Surrogate-model predictions

surrogate r2SCAN+rVV10 gives RbLuS$_{2}$ (10$\bar{1}$1) on top of YPtSb (110) a W$_{sep}$ of 0.69 J m⁻².
surrogate r2SCAN+rVV10 predicts that LiCl (100) on top of BaS (100) has a W$_{sep}$ of 0.35 J m⁻².